Properties predicted by machine learning for materials that may not exist (not simulated directly)

With ML-DFT (r2SCAN), we obtain for monoclinic Gd5Ge2LaO13 (Pm) a V/N of 14.0 Å^3/atom.
Calculations on tetragonal GaZn5Mn (P4/mmm) with ML-DFT (r2SCAN) yield a V/N of 15.6 Å^3/atom.
Calculations on TmTa7O19 (P-6c2) with ML-r2SCANh yield a V/N of 12.3 Å^3/atom.
Calculations on monoclinic B5H4Br2Li3N3 (P2_1/m) with ML-r2SCAN+rVV10 yield a V/N of 12.0 Å^3/atom.